Please note that all values here are machine-learned estimates of the indicated method's results, not actual calculations or measurements. Some random noise has been added.

Q: What is the ML-r2SCAN dopant segregation energy for an interstitial Pd atom located at the Si(001)/Nb2Se boundary (remark: an idealized interface)? A: -1.16 eV.
The table lists the ML-r2SCAN relaxed work of separation (impurity left on the energetically preferred surface) for a layer of Re(0001) on a substrate of SnO2(101) (rutile structure) with 1.3e15 N atoms per square centimetre sandwiched between them (remark: not checked against measurements) as 0.8 J/m2.
The ML-HSE06 binding energy (drop in energy from two distant neutral defects to one neutral pair) for the 1NN complex of the Pt_i defect with a single Fe atom replacing Si in SiGe, ordered as zinc blende (the real alloy is random) is 1.6 eV.
[ML-r2SCAN] The relaxed separation work for Cu3Au(111) on tetragonal zirconia-type ZrO2(101) with an amount of Cl equivalent to 0.60 ML between them (remark: not checked against measurements) is about 0.09 J/m².
